These calculated values have been blurred a little, so none is exact

Calculations on a V_N vacancy beside Si on the Al site in wurtzite AlN with approximate HSE06 (remark: Si_Al–v_N(+4) may not be converged) yield a +4/+2 level relative to the VBM of 0.68 eV.